Machine-learning estimates, not calculations

Formula	Functional	Remark	Result
Cu2CdGeTe4 (001)/BaO (100) interface	ML-r2SCAN+rVV10	-	work per unit area to separate the interface into two free surfaces 0.5 J m-2
ZrRh3 (111)/Ta4AlC3 (0001) interface	ML-r2SCAN+rVV10	-	work per unit area to separate the interface into two free surfaces 5.2 J m-2
Fm-3m HoN(100) on P21/m In6S7(001)	ML-r2SCAN+rVV10	-	work per unit area to separate the interface into two free surfaces 0.7 J m-2
Ni3Si (100)/BaS (100) interface	ML-r2SCAN+rVV10	this method failed a lab check: work of separation	work per unit area to separate the interface into two free surfaces 1.5 J m-2
Pt3Sn(111) on ZrO2(101) (tetragonal zirconia structure)	ML-r2SCAN+rVV10	this method failed a lab check: a work of adhesion's change between two substrates	reversible work per unit area to separate the interface into two free surfaces 0.9 J m-2
NdTe (100)/GeAsSe (001) interface	ML-r2SCAN+rVV10	this method failed a lab check: work of separation	work per unit area to separate the interface into two free surfaces 0.7 J m-2
Cu3Au (110)/Cu (111) interface	ML-r2SCAN+rVV10	-	work per unit area to separate the interface into two free surfaces 3 J m-2
LaNbO4 (110)/Na2O (111) interface	ML-r2SCAN+rVV10	-	work per unit area to separate the interface into two free surfaces 1.1 J m-2